Formula & Symmetry & Case & Functional & Median free path of the heat carriers [nm] \\
\hline
IrNbZrO6 & P4_2nm, tetragonal & temp. 300 K & ML-r2SCAN+U & 37 \\
Sn3(BO3)4 & R-3 & at 300 K & ML-DFT (r2SCAN) & 63 \\
Ag2La2TiS6 & P-31m & at 300 K & ML-DFT (r2SCAN) & 2.42 \\
CdCu2O4 & I4_1/amd, tetragonal & temp. 300 K & ML-DFT (r2SCAN) & 24.4 \\
Ba3NF3 & Pm-3m, cubic & temp. 300 K & ML-DFT (r2SCAN) & 14.0 \\
W7HfO24 & P-1, triclinic & temp. 300 K & ML-r2SCAN+U & 16.8 \\
C8H4K2O4 & P21/c & at 300 K & ML-r2SCAN+rVV10 & 8.9 \\
BiAl3O6 & C2/m & at 300 K & ML-DFT (r2SCAN) & 21.1 \\